Estimated by a model fitted to DFT

When substitutional Se on the N sublattice beside substitutional O on the N sublattice in h-BN in P63/mmc is calculated with ML-predicted HSE06 (remark: shallow levels aren't counted), the +2/+1 thermodynamic level (from VBM) is 3.44 eV. When the -1 state of vacancy-mediated Ta_Ga (V_Ga partner) in GaP in F-43m (zinc-blende) is calculated with ML-r2SCAN, the long-range migration barrier is 2.18 eV.